Surrogate-model predictions

At the ML-HSE06 level, a tin dopant on a boron site paired with a germanium dopant on a boron site in zinc blende BAs shows a binding energy of the complex ((Ge_B–Sn_B)^• from Ge_B^• + Sn_B^• + e⁻, positive means attraction) of -0.55 eV.
According to ML-estimated HSE06, Pd_i migration in HfO2 (P21/c, #14) (monoclinic, q=0) has a migration barrier of 2.32 eV.
According to estimated HSE06, manganese at an interstitial site paired with a niobium dopant on a tungsten site in tungstenite (WS2) (P63/mmc, #194) has a binding energy of the complex ((Nb_W–Mn_i)^× from Nb_W′ + Mn_i^•, positive means attraction) of 0.69 eV.
According to ML-predicted HSE06, a sulfur dopant on a nitrogen site paired with an aluminum dopant on a silicon site in sinoite (Si2N2O) (remark: shallow levels aren't counted) has a (0/2-) CTL above the VBM of 5.72 eV.